# Properties predicted by machine learning for materials that may not exist (not first-principles results)

ML-r²SCAN run on Zr5Ge3 [P63/mcm], (11-22) surface finished: surface energy γ = 1.81 J/m^2
ML-r²SCAN run on RaHgH4 [Pnma], (001) surface finished: surface energy γ = 0.25 J/m^2